crystal; space group; functional; maximum phonon gap [cm-1]
Y2ScInSe6; P2_1, no. 4; ML-r2SCAN; 2
Ca3As2Si4O14; C2/c, no. 15; ML-r²SCAN+U; 101
Cs2MnBr4; I4/mmm; ML-r²SCAN+U+rVV10; 5
AuBS2; I-42d, no. 122; ML-r2SCAN; 106
AgMnSiSb4; C2, no. 5; ML-r2SCAN; 80
Ag3(AsO3)2; P-1, no. 2; ML-r²SCAN+rVV10; 156
NiZnCoF6; C2/c, no. 15; ML-r²SCAN+U; 0
YIn2BiSe3S3; R3m; ML-r²SCAN+rVV10; 9
Ga2CrVO6; R3, no. 146; ML-r²SCAN+U; 11
BaHf2B2; Fddd; ML-r2SCAN; 130
Y2Ge17; R-3m; ML-r2SCAN; 2
TaCd2CoMo2F18; P1, no. 1; ML-r²SCAN+rVV10; 74
C3H2F3N; P212121; ML-r²SCAN+rVV10; 1420
Y3NiAlS7; P-1, no. 2; ML-r2SCAN; 48
InMoO2; R-3m, no. 166; ML-r2SCAN; 37
Os2O3F3; P1, no. 1; ML-r2SCAN; 128